These calculated values have been blurred a little, so none is exact.

At the approximate DFT (r2SCAN) level, the charge-state transition level (2+/0) referenced to the VBM for a pair made of a Ta-for-Zr substitution and the H interstitial in m-ZrO₂ is about 2.64 eV.
In the case of diffusion of the Sn_La-V_La complex in La₂O₃ (P3̄m1, #164, hexagonal, 2- charge state), the energy at the top of the highest solute-atom jump from approximate hybrid DFT (HSE06) is 1.72 eV.
Entry for a pair made of a F-for-O substitution and a Si-for-Ga substitution in monoclinic Ga₂O₃: approximate DFT (r2SCAN) lowest obtained energy ΔE_min at 3.3 Å defect spacing and charge +2, measured from the closest-pair configuration = about -0.56 eV.
Entry for a pair made of a N-for-Te substitution and a Te vacancy in ZnTe (remark: the host may rearrange around N_Te–v_Te(-1); N_Te–v_Te can rearrange into a lower defect; v_Te can rearrange into a lower defect): approximate hybrid DFT (HSE06) binding energy of the complex for N_Te′ + V_Te× -> (N_Te–V_Te)′ (> 0 is attractive) = about -0.11 eV.
Within the approximate r2SCAN+rVV10 with HSE06 band edges approximation, the electron injection barrier for a ScGe₂ (021) [Cmcm]/MgI₂ (011̄1) [P3̄m1] Schottky contact (remark: this method failed a lab check: a barrier's change between two metals on one substrate) takes the value about 2.3 eV.
Approximate hybrid DFT (HSE06) | Niᵢ migration in Ga₂O₃ (C2/m, #12, β-phase, 1+ charge state, unpaired electrons: 1) | E_mig along [0 1 0] | about 0.05 eV
Evaluating the interfacial segregation energy relative to bulk In₀.₂₅Ga₀.₇₅N for interfacial Be occupying Ga or In lattice sites in the In₀.₂₅Ga₀.₇₅N/GaN(0001) heterostructure (0.95×10¹⁴/cm²) with approximate DFT (r2SCAN) gives about 0.12 eV.
The approximate hybrid DFT (HSE06) prediction for the binding energy of the complex for Fermi level at the host's own trapped hole's level (> 0 is attractive) of La on Zr's site next to Ti on Zr's site in monoclinic ZrO2 (P21/c) (remark: the host may rearrange around La_Zr–Ti_Zr(+2); the host may rearrange around La_Zr(+2); the host may rearrange around Ti_Zr(+2)) is 0.32 eV.
The approximate hybrid DFT (HSE06) data give the charge-state transition level (0/1−) under the CBM for a pair made of a Ti-for-Si substitution and a Si vacancy in β-Si₃N₄ (P6₃/m, #176) (remark: Ti_Si–v_Si(0) can rearrange into a lower defect; the host may rearrange around Ti_Si–v_Si(0); the host may rearrange around Ti_Si–v_Si(-1); Ti_Si–v_Si can rearrange into a lower defect) as 4.39 eV.
If approximate DFT (r2SCAN) is used for a pair made of a F-for-O substitution and an O vacancy in bixbyite In₂O₃, the resulting lowest obtained energy ΔE_min at 4.37 Å defect spacing and charge +3, measured from the closest-pair configuration is about 0.0 eV.
Our approximate r2SCAN (VASP, relaxed) estimate of the impurity segregation energy from the bulk for As_Si at the a-Ti₀.₅₀(Si,Ge)0.50/Si₀.₅Ge₀.₅ contact (sample 1, plane 2, site 1, neighbours: 1 Ge, 3 Si) is about -0.5 eV.
Based on approximate dielectric-dependent hybrid with spin–orbit coupling, the band offset VBM(β-AlIn₀.₂₅Ga₀.₇₅O₃) − VBM(β-Al₁.₂₅In₀.₅Ga₀.₂₅O₃) for the β-AlGa₀.₇₅In₀.₂₅O₃/β-Al₁.₂₅In₀.₅Ga₀.₂₅O₃ heterojunction, (2̄01) orientation, at the in-plane lattice constant of β-Ga₂O₃ (remark: this method failed a lab check: barrier for holes) is estimated at about -0.25 eV.
Applied to R-3m Bi(0001) on Fm-3m ThO2(111) (remark: this method failed a lab check: a barrier's change between two metals on one substrate), approximate r2SCAN+rVV10 with HSE06 band edges gives the electron injection barrier as 3.10 eV.
Note that the approximate hybrid DFT (HSE06) binding energy of the complex for EF at midgap (> 0 is attractive) for Bi on Ge's site next to C on Ge's site in diamond-cubic Ge (Fd-3m) is 0.3 eV.
The approximate hybrid DFT (HSE06) functional places the metastable charge-state transition level (6+/5+) under the CBM for a pair made of an Al-for-Ga substitution and a S-for-O substitution in β-Ga₂O₃ (C2/m, #12) (remark: Al_Ga–S_O(+6) can rearrange into a lower defect; Al_Ga–S_O(+6) may not be converged; the host may rearrange around Al_Ga–S_O(+6)) at 3.19 eV.
In this work, the hole injection barrier for P63/mmc Ti2GaN(10-11) on Cm B4C(010) (remark: this method failed a lab check: a barrier's change between two metals on one substrate) at the approximate r2SCAN+rVV10 with HSE06 band edges level is about 1.72 eV.
